Machine-learning estimates, not calculations

- Ca2AsI(0001) [R-3m]/BN(111)B [F-43m] interface: ML-predicted r²SCAN+rVV10 work of separation 0.35 J/m2
- ZnPtF6(01-12) [R-3]/Au2O3(010) [Fdd2] interface: ML-predicted r²SCAN+rVV10 work of separation 0.72 J/m2
- Zr5Si3(10-10) [P63/mcm]/TaRu(111) [P4/mmm] interface: ML-predicted r²SCAN+rVV10 work of separation 4.42 J/m2
- ScAs(100) [Fm-3m]/BaSiO3(001) [P212121] interface: ML-predicted r²SCAN+rVV10 (remark: this method failed a lab check: work of separation) work of separation 0.78 J/m2